Calculated results with some random noise added

SnO, In on interstitial sites, q = +1, tetragonal by approximate HSE06 => energy barrier for diffusion (excluding formation) (within the (0 0 1) plane) 0.91 eV
WC-type TaN, Ti_Ta bound to a nearest-neighbour Ta vacancy by approximate r2SCAN => diffusion barrier (within the (0 0 1) plane) 3.15 eV
AlN, Li interstitial with charge +1, wurtzite by approximate r2SCAN => kinetic barrier to long-range diffusion (along [0 0 1]) 1.57 eV
GaN, Sn_i in the +4 charge state, wurtzite by approximate r2SCAN (remark: In r2SCAN a form with the displaced host atom further from the guest, or the host further rearranged, lies up to 0.5 eV below the lowest compact form) => activation energy for migration (within the (0 0 1) plane) 2.32 eV